Machine-learning estimates, not calculations

formula & theory & remark & work of separation [J/m²] \\
\hline
Cu15Si4(110) (I-43d) covered by TaSi2(10-10) (P6422) & estimated r2SCAN+rVV10 & - & 3.76 \\
Pm-3m BaNbO3(100) on F-43m CdTe(100) & estimated r2SCAN+rVV10 & this method failed a lab check: work of separation & 0.97 \\
Pt6Si5(001) (P21/m) covered by Pd7Se4(110) (P21212) & estimated r2SCAN+rVV10 & - & 2.42 \\
Pnma NiGe(101) on Fddd RuAl2(001) & estimated r2SCAN+rVV10 & this method failed a lab check: work of separation & 3.31 \\
NbC(100) (Fm-3m) covered by PtSe2(0001) (P-3m1) & estimated r2SCAN+rVV10 & - & 0.94 \\
RbHoO2(0001) (R-3m) covered by RuAl(110) (Pm-3m) & estimated r2SCAN+rVV10 & this method failed a lab check: work of separation & 0.42 \\
ThS2(100) (Pnma) covered by DyNiSb(100) (F-43m) & estimated r2SCAN+rVV10 & - & 1.71 \\
Sr2NI(10-14) (R-3m) covered by ZrAl3(101) (I4/mmm) & estimated r2SCAN+rVV10 & this method failed a lab check: work of separation & 1.34 \\
HfTe2(0001) (P-3m1) covered by AuSn(10-10) (P63/mmc) & estimated r2SCAN+rVV10 & - & 0.44 \\
HfB2(10-11) (P6/mmm) covered by Al(111) (Fm-3m) & estimated r2SCAN+rVV10 & - & 2.63 \\
RuSb2(010) (Pnnm) covered by Ag(110) (Fm-3m) & estimated r2SCAN+rVV10 & this method failed a lab check: work of separation & 1.57 \\
Sc2Te3(001) (Fddd) covered by Al(110) (Fm-3m) & estimated r2SCAN+rVV10 & this method failed a lab check: work of separation & 0.65 \\
Pm-3m MgPd(110) on P63/mmc Nb2AlC(0001) & estimated r2SCAN+rVV10 & - & 3.47 \\
La2BiO2(101) (I4/mmm) covered by CuAl(001) (C2/m) & estimated r2SCAN+rVV10 & - & 1.52 \\
AlInN2(100) (Pmc21) [wurtzite (11-20)] covered by SrP(10-10) (P-62m) & estimated r2SCAN+rVV10 & - & 1.5 \\
NdB3O6(10-1) (C2/c) covered by SrRuO3(010) (Pnma) & estimated r2SCAN+rVV10 & this method failed a lab check: work of separation & 1.32 \\
P42/n Zr3Si(100) on I-42m Ag2ZnSnS4(001) & estimated r2SCAN+rVV10 & this method failed a lab check: work of separation & 2.88 \\
Co(0001) on C-terminated WC(0001) (tungsten carbide structure) & estimated r2SCAN+rVV10 & this method has passed no lab check, and failed one on pairs that react & 6.31 \\
BN(111)A (F-43m) covered by Al(111) (Fm-3m) & estimated r2SCAN+rVV10 & this method failed a lab check: work of separation & 3.4 \\
La2Si2O7(001) (P21/c) covered by ScPt3(100) (Pm-3m) & estimated r2SCAN+rVV10 & this method failed a lab check: work of separation & 1.37 \\
P6/mmm TiB2(10-11) on Cmcm Pd3S(111) & estimated r2SCAN+rVV10 & - & 3.26 \\
NbSe2(0001) (P63/mmc) covered by WTe2(001) (Pmn21) & estimated r2SCAN+rVV10 & - & 0.39 \\
CaSO4(010) (Cmcm) covered by LiC(011) (Immm) & estimated r2SCAN+rVV10 & - & 0.49 \\
Pd(111) (Fm-3m) covered by Ta2Si(112) (I4/mcm) & estimated r2SCAN+rVV10 & - & 4.74 \\